Throughout this document, values are a machine-learned model's estimates of what the named functional would produce, not calculations or measurements. Some random noise has been added.

Within the estimated HSE06 approximation, the complex binding energy (sum of the two neutral formation energies minus that of the neutral pair) for Al at an interstitial site immediately neighbouring a single Pd atom replacing Ge in SiGe takes the value 2.49 eV.
Question: For an interstitial Zr atom trapped by a vacancy whose nearest neighbours include four Bi in Si (Fd-3m), what is the trapping energy (energy released when the neutral cluster binds one more neutral interstitial) in estimated HSE06? Answer: 0.6 eV.
If you need the neutral-pair binding energy for SiGe with a vacancy left by a missing Ge atom sitting right next to the Zr-on-Si substitution, estimated HSE06 gives 2.7 eV.
We report the estimated HSE06 interstitial trapping energy (energy before capture minus energy after, neutral charge states throughout) for the C_i defect attached to a vacant site bordered by two Mg in substitutional positions in germanium as 3.61 eV.
Note that the estimated HSE06 interstitial binding energy (relative to the existing neutral cluster and a distant neutral interstitial, positive if bound) for an interstitial Al atom trapped by a single Te2V defect in Si is 3.9 eV.
The entry for one Cu atom in an interstitial position bound to a vacancy with four Sn on neighbouring lattice sites in germanium records the estimated HSE06 trap binding energy (last interstitial only, all species neutral, positive if trapped) as 2.1 eV.
Here the binding energy (neutral pair relative to its separate neutral parts, positive if bound) for the first-neighbour pair formed by one Pd atom in place of a host Si atom and Mo on a host lattice site in silicon is given by estimated HSE06 as about 0.5 eV.
For a dopant-vacancy complex of composition Al3SeV in Ge (remark: all defects neutral), the total cluster binding energy expected from estimated HSE06 is 3.4 eV.
For the binding energy (energy released when two neutral defects form a neutral pair) of the nearest-neighbour pair of a single Sc interstitial and Cl on the Si sublattice in Si, estimated HSE06 yields about 2.73 eV.
The entry for Ge containing the Mn_i defect and Li at a site normally held by Ge as nearest neighbours (remark: all defects neutral) records the estimated HSE06 binding energy as about 3.1 eV.
For the nearest-neighbour configuration of a substitutional Pd atom and a substitutional vanadium atom in germanium, the estimated HSE06 binding energy (drop in energy from two distant neutral defects to one neutral pair) is about 1.6 eV.
